compound; space group; method; electronic permittivity
vanadium platinum oxide V4Pt2O13; #1; ML-r2SCAN+U and HSE06; 6.05